Estimated by a model fitted to DFT

Task: estimate the surrogate HSE06 result for Mg on Zn's site next to Re on Zn's site in wurtzite ZnO in P63mc.
Answer: association energy for neutral pair from neutral constituents (> 0 is attractive) 0.01 eV

Q: What does ML-predicted HSE06 give for the (O_i + Ti_Zn) complex in ZnSe?
A: The association energy for Ti_Zn^+ + O_i^0 ⇌ (Ti_Zn–O_i)^+ (> 0 is attractive) is 0.31 eV.